{"compound": "R3̄m GeSb₂Te₄(0001) on top of P6₃/mmc CuAlO₂(101̄0)", "method": "ML-r2SCAN+rVV10", "interface dipole [eV]": 0.00}
{"compound": "Amm2 KNbO3(010) on P21/c La2SiO5(100)", "method": "ML-r2SCAN+rVV10", "interface dipole [eV]": 0.87}
{"compound": "Pnma CaSnO3(100) on Cmc21 Sr2Nb2O7(010)", "method": "ML-r2SCAN+rVV10", "interface dipole [eV]": 0.39}
{"compound": "C2/m Pt₃Si(101̄) on top of P2₁/c Pb₂O₃(101̄)", "method": "ML-r2SCAN+rVV10", "interface dipole [eV]": 0.56}